These calculated values have been blurred a little, so none is exact.

In the case of F-43m Li2AgSb(110) on Pnma Sb2Se3(100), the valence offset (film less substrate) from approximate r²SCAN+rVV10 with HSE06 band edges is about 1.8 eV.
The approximate hybrid DFT (HSE06) data give the migration barrier (in all three dimensions) for vacancy-mediated zirconium diffusion on the scandium sublattice in bixbyite scandium sesquioxide (q=-2) as 2.60 eV.
The approximate PBE0 number for the transition level above valence band (+5/+4) of a defect pair of a substitutional sulfur impurity at the oxygen site and a substitutional iron impurity at the gallium site in monoclinic gallium sesquioxide (remark: Fe_Ga–S_O(+5) may not be converged; Fe_Ga–S_O(+4) may not be converged; the host may rearrange around Fe_Ga–S_O(+5)) is 1.1 eV.
The approximate r²SCAN+rVV10 number for the work of separation of Fm-3m HfN(100) on Fddd TiSi2(111) is about 2.15 J/m².
This section concerns cadmium(10-10)/indium monoselenide monolayer, whose unrelaxed work of separation in approximate r²SCAN+rVV10 is 0.31 J/m².
Property: migration barrier (in all three dimensions); system: In migration by the interstitial mechanism in AlAs (F-43m, zinc-blende, charge +3); approximate hybrid DFT (HSE06) value: about 1.8 eV.
Turning to the tetragonal CuBS2(101)/orthorhombic gadolinium orthogallate (100) heterojunction (remark: 4f levels left out), the approximate r²SCAN+rVV10 with HSE06 band edges valence offset (film less substrate) amounts to about 2.8 eV.
Modelling a defect pair of an oxygen interstitial and a substitutional fluorine impurity at the oxygen site in monoclinic ordered Hf0.5Zr0.5O2 (Pc, ordered alloy) (remark: the host may rearrange around F_O–O_i(0); F_O–O_i(-1) has rearranged away from the named sites) with approximate hybrid DFT (HSE06), one finds that the metastable transition level below conduction band (0/-1) is about 4.55 eV.
